Estimates, from a fitted model

Each compound, then its ML-estimated enthalpy of formation ΔH_f [eV/atom]
CaO6 -0.84
GaBrO (P4/nmm, #129) -1.71
TmTi2 (Fd-3m, #227) -0.04
Na3AgTe2 (P21/c, #14) -0.85
Sn2Cu -0.05
Lu2S2Se -2.23
Rb2CF6 -2.66
SiCu5 -0.07
DyAg3Cl6 -1.41
Mo1.67Pt1.33 -0.28
YGe3 -0.53
Ru2GaNi3 -0.14
Tl3W 0.37
Zr2Sn3Pt -0.74
Ag2Cl3Rb -1.17
Li7O -0.66
GdCo0.98Mg0.02O2.968 -2.60
SnAs2 -0.08
ScNi3 -0.43
HfN0.92P0.08Cl0.7 -2.00
SnCl4 -1.07
Lu2CaIrO6 -2.88
Mg4SbRhO8 -2.39
Ge2H2O -0.49
PtGeS -0.69
InCoO3 -1.56
HfIr -0.98
K4Ti5O12 -3.01
LaPb2 -0.62
SnV2O7 -2.19
RbBiF4 -2.61
K2H2C3IF6 -1.58